Rough figures, taken from calculations and perturbed at random

With approximate HSE06, we obtain for substitutional C on the Si site and the H_i defect on neighbouring sites in 4H-SiC (P63mc) a ε(0/-1) measured down from the conduction band edge of 0.88 eV. Calculations on a complex of a vacant Hf site and the O vacancy in HfO2 (Pca21) with approximate HSE06 (remark: the host may rearrange around v_Hf–v_O(0); v_Hf can rearrange into a lower defect) yield a defect-pair binding energy for v_Hf(-2) + v_O(+2) → v_Hf–v_O(0) of 2.35 eV. With approximate r2SCAN, we obtain for Ge interstitial carrying total charge +2 in wurtzite GaN an energy barrier for diffusion (excluding formation) (within the (0 0 1) plane) of 0.64 eV. With approximate r2SCAN, we obtain for Sc_Al with a neighbouring V_Al in charge state -3 in α-Al2O3 a migration barrier (in all three dimensions) of 2.4 eV. With approximate HSE06, we obtain for the nearest-neighbour configuration of the Ga-on-Si substitution and the As_Si substitutional defect in α-quartz SiO2 a location of ε(0/-2) above the valence band edge of 4.99 eV.